formula; theory; remark; electron barrier [eV]
Pm-3m ErMg(100) on Fm-3m NaH(100); ML-r²SCAN+rVV10 with HSE06 band edges; "this method failed a lab check; 4f levels left out"; 0.89
film of Ta2N (10-10) on CaSO4 (001), fit 3; ML-r²SCAN+rVV10 with HSE06 band edges; this method failed a lab check; 2.85
P213 CoSi(100) on Pnma CaZrO3(010); ML-r²SCAN+rVV10 with HSE06 band edges; this method failed a lab check; 2.10
film of TaC (100) on Rb2S3 (110); ML-r²SCAN+rVV10 with HSE06 band edges; this method failed a lab check; 0.91
P-6m2 WC(10-10) on P4/nmm CaHCl(001); ML-r²SCAN+rVV10 with HSE06 band edges; this method failed a lab check; 3.31
film of Cr3C (010) on BaSrTi2O6 (100) [perovskite (110)], fit 3; ML-r²SCAN+rVV10 with HSE06 band edges; this method failed a lab check; 0.12
film of TaS2 (0001) on InPO4 (011); ML-r²SCAN+rVV10 with HSE06 band edges; this method failed a lab check; 1.99
film of Al (100) on SrHCl (001); ML-r²SCAN+rVV10 with HSE06 band edges; this method failed a lab check; 2.28
P63/mmc AuSn(0001) on Cmce BaSiN2(010); ML-r²SCAN+rVV10 with HSE06 band edges; this method failed a lab check; 3.49
film of Hf3Ge2 (100) on SnSe (010) [Cmcm]; ML-r²SCAN+rVV10 with HSE06 band edges; this method failed a lab check; -0.02
P63/mmc Ta4AlC3(0001) on Cmcm MgTi2O5(001); ML-r²SCAN+rVV10 with HSE06 band edges; this method failed a lab check; 0.49
film of Nb3Au (100) on cubic GaN (110); ML-r²SCAN+rVV10 with HSE06 band edges; this method failed a lab check; 0.76
film of Ni3Se2 (10-11) on TeO3 (10-11); ML-r²SCAN+rVV10 with HSE06 band edges; this method failed a lab check; -0.08
film of ErSb (100) on MgCN2 (01-12); ML-r²SCAN+rVV10 with HSE06 band edges; "this method failed a lab check; 4f levels left out"; 2.01
Fm-3m NdSe(100) on Pnma Ba3GeO(010); ML-r²SCAN+rVV10 with HSE06 band edges; "this method failed a lab check; 4f levels left out"; 0.35
film of TaAs2 (100) on ScAlCO (10-11); ML-r²SCAN+rVV10 with HSE06 band edges; this method failed a lab check; 0.73